crystal & space group & functional & mean electron mass [electron masses] \\
\hline
RbCeMgBr₆ & P3̄1c & ML-r2SCAN+U+rVV10 & 48 \\